Approximate values from a learned model for materials that may not exist

Ca6TeSeS4 (space group Cm, #8) by ML-hybrid DFT (HSE06) => estimated band gap 2.6 eV
C8H16B2TaN4 (space group Ccce, #68) by ML-hybrid DFT (HSE06) => estimated band gap 1.9 eV
SnHfCaBaTe6 (space group F-43m, #216) by ML-hybrid DFT (HSE06) => estimated band gap 0.0 eV
Rb8TeSe2S (space group I4/m, #87) by ML-hybrid DFT (HSE06) => estimated band gap 2.5 eV
CdMgTe2 (space group Pna21, #33) by ML-hybrid DFT (HSE06) => estimated band gap 2.5 eV
BiAgMg3Sb3 (space group I4/mmm, #139) by ML-hybrid DFT (HSE06) => estimated band gap 0.0 eV
AlLu3CaSiO9 (space group P21/c, #14) by ML-hybrid DFT (HSE06) => estimated band gap 5.9 eV
SnAu2MgO4 (space group Pnnm, #58) by ML-hybrid DFT (HSE06) => estimated band gap 1.4 eV
AgYCa2Te4 (space group I4/mmm, #139) by ML-hybrid DFT (HSE06) => estimated band gap 1.0 eV
Bi2Cd4O9 (space group P-3c1, #165) by ML-GW (G₀W₀@r²SCAN) => estimated band gap 1.2 eV
Cs2SrBrCl3 (space group I4mm) by ML-hybrid DFT (HSE06) => estimated band gap 6.0 eV
Ge2OS (space group R-3m, #166) by ML-HSE06 with spin-orbit coupling => estimated band gap 0.7 eV